Estimates, from a fitted model

For each compound: ML-estimated incompressibility [GPa]; ML-estimated thermal conductivity k [W/(cm K)]; ML-estimated melting temperature T_m [kelvin]
HgO₄Pr₂ is 103, 0.0217, 1751
Ag₂F₄Zn is 68, 0.0110, 828
Cr₂MgO₈Si₂ is 170, 0.0418, 2004
PdNiO2 [R-3m] is 180, 0.60, 1714
Ir₀.₆₅La₀.₃₅Se₂ is 81, 0.0280, 1536
CaFFeSb is 65, 0.0251, 1399
Na6FeP3 is 31.5, 0.0209, 1043
RhSi₂ is 183, 0.421, 1582
O₄PSi is 47.1, 0.065, 1039
O₄Sc₃ is 195, 0.227, 2712
FeSc is 100, 0.216, 1512
PrPt₃ is 165, 0.204, 2093
Br₆Rb₂Zr [Fm3̄m] is 13.1, 0.0058, 1019
Be₂F₁₁Na₇ is 41.3, 0.0283, 950
SiTi₃ is 127, 0.116, 1998
CaNiSi0.8Ge1.2O6 is 125, 0.0317, 1694